Learned estimates of DFT results for materials that may not exist (not first-principles results):

[ML-DFT-r2SCAN] YRu4B4 (space group I41/acd, tetragonal): lowest plasma frequency = 1.9 eV
[ML-r2SCAN+rVV10] IrP2O5 (space group P321, trigonal): largest atomic moment = 0.25 μB
[ML-DFT-r2SCAN] Pt3Cu4 (space group R-3, rhombohedral): resistivity times mean free path along worst axis = 14 ×10⁻¹⁶ Ω m²
[ML-DFT-r2SCAN] Gd2Ba17N3 (space group R-3m, rhombohedral): states at the Fermi level = 0.70 per eV per atom
[ML-DFT-r2SCAN] LiYGe (space group P-62m, hexagonal) (remark: probably metallic, and in good metals electrons carry most of the heat): minimum lattice thermal conductivity = 0.9 W/(m K)
[ML-r2SCAN+rVV10] amorphous Ga37Ge21Te42 (remark: a learned potential made the glass): mean coordination = 3
[ML-r2SCAN+U] RbUAl7V3O20 (space group R-3m, rhombohedral), at T = 300 K: lattice thermal conductivity in 100 nm grains = 4.3 W/(m K)
[ML-DFT-r2SCAN] FeSbVO6 (space group P312, trigonal): distance to the next valence band of its spin = 0.39 eV
[ML-DFT-r2SCAN] Pd5Zn21 (space group Fmm2): cohesive energy with spin-orbit coupling = 2.3 eV/atom
[ML-HSE06 with spin–orbit coupling] Si0.25Ge0.75/Si0.71875Ge0.28125 on Si0.3125Ge0.6875(001): predicted first layer's gap = 0.9 eV
[ML-r2SCAN and r2SCAN+rVV10] Rb2S2 (space group P-62m, hexagonal): ionic permittivity = 2.1
[ML-r2SCAN shifted to the HSE06 gap with spin–orbit coupling] La2NSeF (space group C2/m, monoclinic): Abbe number = 12